# Learned estimates of DFT results (not simulated directly)

* In0.4375Ga0.5625As/In0.5625Al0.4375P, coherently strained to (001)-oriented InP: ML-HSE06+SOC (remark: this method failed a lab check) barrier height for holes going from In0.4375Ga0.5625As to In0.5625Al0.4375P 0.54 eV
* bilayer VGeTe3: ML-r2SCAN+rVV10 (remark: this method failed a lab check) work of adhesion (W_ad) 0.299 J m⁻²
* 1L-SnO contacted by RuO2(110): ML-r2SCAN+rVV10 with HSE06 band edges (remark: this method failed a lab check) Schottky barrier to the conduction band 2.32 eV
* orthorhombic Cd2ZnSe2S in Cmc21, bromine incorporated on the selenium sublattice: ML-DD-RSH-CAM (remark: further charges may be stable) donor level (0/+1) above E_v 2.60 eV